Approximate values from a learned model for known or invented materials:

crystal  theory  interface energy [J/m²]
RhIn contact to In<sub>2</sub>AsP(110)  ML-DFT (r2SCAN)  0.69